Estimates, from a fitted model

Table. ML-estimated band-gap energy [eV].
RhMnSrO₆, 0.49
PbSeO, 1.39
Zr₂Dy₂O₇, 4.77
AlZn₂AgSe₄ (space group I4̄2m), 2.34
Cd₀.₉₉In₀.₀₁S, 2.46
Bi₂S₀.₆Cr₀.₄I₂O₁₁, 2.82
Ba7(GeS3)5, 3.16
La₂Rb₂Sb₂S₉, 2.30
AgCoS₂, 0.99
IrCuLu₂Li₂O₇, 0.99
VMnSbO₅, 1.76
BaH₂S₂O₆, 6.43
NaGaI₄O₁₂, 4.21
Zr₀.₉Sn₀.₁S₃, 1.85
Co₀.₀₅PNi₀.₉₅S₃, 1.60
Ba₃TbIn₀.₉Al₀.₁S₆ (space group R3̄c), 2.82
Cs2Ti0.37Sn0.63Br6, 2.03
Hf(ClO3)4, 6.24
H₂SnSiO₅, 5.05
Dy₃Si₂Br₃O₇, 5.86
Na₆O₄Zn, 3.40
Cs₂PtI₄.₂Cl₁.₈, 1.38
Os3Cs12Mn2O12, 1.23
CuTlSe₄, 1.01